Machine-learning estimates for possibly hypothetical materials (not calculations):

* Cu4Os8Ge3B [C2/m]: ML-r2SCAN meta-GGA crystallographic density D$_{x}$ 15.7 g/cm3
* tetragonal Sr$_{2}$MgAlO$_{6}$ [I4/m]: ML-r2SCAN meta-GGA crystallographic density D$_{x}$ 4.69 g/cm3
* AuCu24Al7 [I-4m2]: ML-r2SCAN meta-GGA crystallographic density D$_{x}$ 8.17 g/cm3
* tetragonal SrNi$_{4}$GeP$_{2}$ [P4/mmm]: ML-r2SCAN meta-GGA crystallographic density D$_{x}$ 6.28 g/cm3
* orthorhombic La$_{2}$GeO$_{2}$S$_{3}$ [Pnma]: ML-r2SCAN meta-GGA crystallographic density D$_{x}$ 4.98 g/cm3
* monoclinic YScFeIr [Pc]: ML-r2SCAN meta-GGA crystallographic density D$_{x}$ 8.31 g/cm3
* tetragonal CuNb$_{7}$ [I4/mmm]: ML-DFT-LDA crystallographic density D$_{x}$ 8.98 g/cm3
* Mg13Ni4Pt15N6 [Pm-3m]: ML-r2SCAN meta-GGA crystallographic density D$_{x}$ 11.6 g/cm3
* cubic Co$_{4}$PbSb$_{12}$ [F-43m]: ML-r2SCAN+rVV10 crystallographic density D$_{x}$ 8.25 g/cm3
* AgBiCaF6 [No. 143]: ML-r2SCAN meta-GGA crystallographic density D$_{x}$ 6.31 g/cm3
* orthorhombic Ti$_{3}$O$_{3}$B$_{4}$ [Amm2]: ML-r2SCAN meta-GGA crystallographic density D$_{x}$ 4.41 g/cm3
* trigonal Sc$_{2}$SnPPd$_{3}$Au$_{8}$ [P3m1]: ML-r2SCAN meta-GGA crystallographic density D$_{x}$ 13.3 g/cm3
* LaScSe3 [Pnma]: ML-r2SCAN meta-GGA crystallographic density D$_{x}$ 5.53 g/cm3
* BeCuInSe3 [Cm]: ML-r2SCAN+rVV10 crystallographic density D$_{x}$ 5.43 g/cm3
* cubic Y$_{12}$Co$_{6}$Sn [Im-3]: ML-r2SCAN meta-GGA crystallographic density D$_{x}$ 5.57 g/cm3
* orthorhombic TiNi$_{5}$Pt$_{6}$ [Cmmm]: ML-r2SCAN meta-GGA crystallographic density D$_{x}$ 15.6 g/cm3